Estimated by a model fitted to DFT

At the ML-estimated HSE06 level, a complex of germanium on the silicon site and oxygen replacing a silicon atom in 4H-SiC (remark: shallow levels aren't counted) shows a transition level below conduction band (0/-1) of 0.18 eV.